{"formula": "Cr(110) on Li2SiO3(100) (lithium metasilicate structure)", "xc": "ML-r2SCAN+rVV10 with HSE06 band edges", "n-type Schottky barrier height [eV]": 2.49}
{"formula": "Fe(110) on YOF(0001) (rhombohedral oxyfluoride structure)", "xc": "ML-r2SCAN+rVV10 with HSE06 band edges", "n-type Schottky barrier height [eV]": 2.73}
{"formula": "CuZn(110) on MgWO4(010) (wolframite structure)", "xc": "ML-r2SCAN+rVV10 with HSE06 band edges", "n-type Schottky barrier height [eV]": 0.96}
{"formula": "Ru (0001) deposited on TiO2 (001) (anatase structure)", "xc": "ML-r2SCAN+rVV10 with HSE06 band edges", "n-type Schottky barrier height [eV]": 0.42}
{"formula": "Ru (0001) deposited on Pb-terminated PbTiO3 (100) (tetragonal perovskite structure)", "xc": "ML-r2SCAN+rVV10 with HSE06 band edges", "n-type Schottky barrier height [eV]": 1.05}
{"formula": "K(110) on CuAlO2(01−12) (delafossite structure)", "xc": "ML-r2SCAN+rVV10 with HSE06 band edges", "n-type Schottky barrier height [eV]": 0.62}
{"formula": "Zn (0001) deposited on NaTaO3 (010) (orthorhombic perovskite structure)", "xc": "ML-r2SCAN+rVV10 with HSE06 band edges", "n-type Schottky barrier height [eV]": 0.45}
{"formula": "Ir (111) deposited on Nb2O5 (111) (B-type pentoxide structure)", "xc": "ML-r2SCAN+rVV10 with HSE06 band edges", "n-type Schottky barrier height [eV]": 0.91}